Machine-learning estimates, not calculations

ML-r2SCAN+rVV10 run on tetragonal Ti2N(110) on a cubic TiC(100) substrate finished: W_sep = 3.7 J/m2
ML-r2SCAN+rVV10 run on Pnma MoGe2(001) on F-43m LiZnN(110) (remark: this method failed a lab check: work of separation) finished: W_sep = 2 J/m2
ML-r2SCAN+rVV10 run on α-Th(100) on a rhombohedral BaTiF6(10-10) substrate (remark: this method failed a lab check: work of separation) finished: W_sep = 0.9 J/m2
ML-r2SCAN+rVV10 run on bct Pa(101) on a 6H SiC(0001)B substrate (remark: this method failed a lab check: work of separation) finished: W_sep = 4.9 J/m2
ML-r2SCAN+rVV10 run on Ca(111) on Li2O(111) (antifluorite structure) (remark: this method failed a lab check: a work of adhesion's change between two substrates) finished: W_sep = 0.4 J/m2
ML-r2SCAN+rVV10 run on Ti-terminated Ti2AlN(0001)/In(101) interface (remark: this method has passed no lab check, and failed one on pairs that react) finished: W_sep = 3.1 J/m2
ML-r2SCAN+rVV10 run on CsCl-type HoRh(111) on a cubic Fe4N(111) substrate finished: W_sep = 3.6 J/m2
ML-r2SCAN+rVV10 run on Pm-3m Ni3Si(110) on C2/m Al2O3(100) (remark: this method failed a lab check: work of separation) finished: W_sep = 1.1 J/m2
ML-r2SCAN+rVV10 run on orthorhombic CaAg(001) on an orthorhombic Ir2Si(100) substrate finished: W_sep = 3 J/m2
ML-r2SCAN+rVV10 run on cubic ZnTe(111)B on a cubic InP(111)B substrate finished: W_sep = 0.8 J/m2
ML-r2SCAN+rVV10 run on tetragonal NbP(103) on a SnSe(100) [Pnma] substrate (remark: this method failed a lab check: work of separation) finished: W_sep = 0.7 J/m2
ML-r2SCAN+rVV10 run on cubic Laves phase ZrW2(111) on a cubic KBr(100) substrate (remark: this method failed a lab check: work of separation) finished: W_sep = 0.7 J/m2
ML-r2SCAN+rVV10 run on face-centered cubic Pt(100) on a rhombohedral LaCuO2(01-12) substrate (remark: this method failed a lab check: work of separation) finished: W_sep = 1.6 J/m2
ML-r2SCAN+rVV10 run on hexagonal CdSe(11-20) on a scheelite-type CaWO4(001) substrate finished: W_sep = 0.5 J/m2
ML-r2SCAN+rVV10 run on trigonal SiO2(10-10) on an orthorhombic SrCaGe(001) substrate finished: W_sep = 2.5 J/m2
ML-r2SCAN+rVV10 run on trigonal La2O2S(01-11) on a rhombohedral RbTbS2(10-11) substrate finished: W_sep = 0.8 J/m2
ML-r2SCAN+rVV10 run on B1 MgO(100) on a cubic LiBr(100) substrate finished: W_sep = 0.3 J/m2
ML-r2SCAN+rVV10 run on cubic LaN(100) on a cubic SrS(100) substrate finished: W_sep = 0.5 J/m2
ML-r2SCAN+rVV10 run on NiAl(110) on ZnTiO3(10−14) (ilmenite structure) (remark: this method failed a lab check: a work of adhesion's change between two substrates) finished: W_sep = 1.7 J/m2
ML-r2SCAN+rVV10 run on Fm-3m TaN(100) on P4/nmm LaSF(001) (remark: this method failed a lab check: work of separation) finished: W_sep = 1.2 J/m2
ML-r2SCAN+rVV10 run on cubic KMgF3(110) on an orthorhombic Sr3As4(010) substrate finished: W_sep = 0.8 J/m2
ML-r2SCAN+rVV10 run on NaCl-type ThP(100) on a hexagonal Sc2O2S(0001) substrate (remark: this method failed a lab check: work of separation) finished: W_sep = 0.9 J/m2
ML-r2SCAN+rVV10 run on orthorhombic Ru5Si3(110) on a hexagonal NbSi2(10-10) substrate finished: W_sep = 4.2 J/m2
ML-r2SCAN+rVV10 run on cubic GaN(110) on a monoclinic LaTaO4(001) substrate finished: W_sep = 1.3 J/m2
ML-r2SCAN+rVV10 run on I41/amd HfSiO4(100) on F-43m CdSe(110) finished: W_sep = 0.8 J/m2
ML-r2SCAN+rVV10 run on RhSi(001)/Ru(0001) interface (remark: this method has passed no lab check, and failed one on pairs that react) finished: W_sep = 4.2 J/m2
ML-r2SCAN+rVV10 run on hexagonal Ta5N6(0001) on a trigonal Ag2BaS2(0001) substrate (remark: this method failed a lab check: work of separation) finished: W_sep = 2 J/m2
ML-r2SCAN+rVV10 run on cubic LaNi2(100) on a hexagonal BaAg5(11-21) substrate finished: W_sep = 2 J/m2
ML-r2SCAN+rVV10 run on rhombohedral RbSmSe2(0001) on an orthorhombic Y3TaO7(110) substrate finished: W_sep = 0.4 J/m2
ML-r2SCAN+rVV10 run on Pmmn TaNi3(100) on Pnma Cr3C(010) finished: W_sep = 5.6 J/m2
ML-r2SCAN+rVV10 run on P6/mmm ScB2(0001) on C2/m NbAs2(001) finished: W_sep = 3.8 J/m2
ML-r2SCAN+rVV10 run on orthorhombic Cd2GeAs4(100) on a rhombohedral UO2F2(0001) substrate finished: W_sep = 0.4 J/m2